compound  symmetry  method  ρ × λ (best axis) [×10⁻¹⁶ Ω m²]
Ba2Rh5B4  Fmmm  ML-DFT-r2SCAN  17.3
Fe4ZrCa3Si8  C2/c  ML-DFT-r2SCAN  29.9
La6AgNi  R3  ML-DFT-r2SCAN  27.5
Dy5As2C5  P4/ncc  ML-DFT-r2SCAN  28.7
V2TaHfGe2  P4mm  ML-DFT-r2SCAN  16.9
Mg5Pa3Si2Ag2  I4/mcm  ML-DFT-r2SCAN  23.0
Zr9Zn6InFe3Sb  P2/m  ML-DFT-r2SCAN  23.3
BeSc8Si2  C2/m  ML-DFT-r2SCAN  27.7
V10Ag9B5As27  P-6m2  ML-DFT-r2SCAN  31.3
Y6Ba12Po17Sb6Te17  I-4m2  ML-DFT-r2SCAN  33.9
Mn2RuSc  I4/mmm  ML-DFT-r2SCAN  15.0
Zn3GaTh  I4mm  ML-DFT-r2SCAN  16.1
Cu2LaCa  Amm2  ML-DFT-r2SCAN  13.8
Au2Pd9V2Th4Sr  I-42m  ML-DFT-r2SCAN  25.1
Ru2Mo2Ni15Cu2Mg3  P-3m1  ML-DFT-r2SCAN  16.8
NiYGe2  Cmcm  ML-DFT-r2SCAN  11.9